Wherever a method is named below, the value is a machine-learned estimate of what it would give, not a calculation or measurement. Some random noise has been added.

The relaxed separation energy per unit area obtained with ML-r2SCAN+rVV10 for the interface between Au(111) and Ta-terminated Ta2N(0001) containing Al at an areal density of 5.2 nm^-2 (remark: this method has passed no lab check, and failed one on pairs that react) is 3.27 J/m^2.
System: an As_O-C_O pair in cubic Y2O3 (No. 206); functional: ML-HSE06; binding energy Eb (energy released on pairing) for neutral defects: 2.87 eV.
Next is the Nb interstitial attached to the Zn2V complex in diamond cubic Si (remark: all defects neutral), where ML-HSE06 puts the incremental interstitial binding energy at 2.5 eV.
We report the ML-r2SCAN+rVV10 relaxed work of separation (cost per unit area of detaching the film, with the impurity on the more favourable face) for Mg(0001) deposited over C at a dose of 3.8e14 cm^-2 on Hf-terminated SrHfO3(101) (remark: this method failed a lab check: a work of adhesion's change between two substrates) as 1.1 J/m^2.
For Al substituting for Si located at the Si(001)/Pt3In (relaxed from COD 9009698) boundary (remark: an idealized interface), ML-r2SCAN gives the interfacial segregation energy (energy at the preferred interface site, taking the semiconductor interior as zero) as about -1.9 eV.
At the ML-r2SCAN level, the interfacial work of separation (both surfaces relaxed, impurity retained by the one that binds it more strongly) for TiN(001) on quartz-type SiO2(0001) with 7.8 atoms/nm² of H between them (remark: not checked against measurements) is 0.24 J/m^2.
For the binding energy E_b (positive if bound) for neutral defects for a nearest-neighbor Y(Sr)–Cd(Ti) pair in antiferrodistortive STO, the ML-HSE06 value is about 3.64 eV.
For reference, the ML-HSE06 binding energy (positive if they attract) (between neutral defects) for a vacancy of N next to As on Si's site in Si2N2O (Cmc21) is 5.36 eV.
This section concerns an interface between Ga2O3 and Si(001) containing an extra Co atom between lattice sites (remark: an idealized interface; a learned potential made the glass), whose segregation energy (dopant energy at the best interface site minus that inside the semiconductor) in ML-r2SCAN is about 0.2 eV.
Here the Eb (neutral defects, positive if bound) for the (Au_{In} + Bi_{P}) complex in zincblende indium phosphide is given by ML-HSE06 as 0.7 eV.
Modelling the W interstitial at the interface of Si(111) with an overlayer of IrGe (remark: an idealized interface) with ML-r2SCAN, one finds that the interface segregation energy is -1.8 eV.
The predicted association energy for neutral pair from neutral constituents (> 0 is attractive) for Ge-site Fe adjacent to Si-site Mn in zinc-blende Si0.5Ge0.5 (#216, modeled as an ordered alloy), using ML-HSE06, is 1.94 eV.
We consider Li on Al's site next to interstitial Co in wurtzite AlN (P63mc), for which the ML-HSE06 pair binding energy for neutral pair from neutral constituents (isolated defects minus complex) is 6.4 eV.
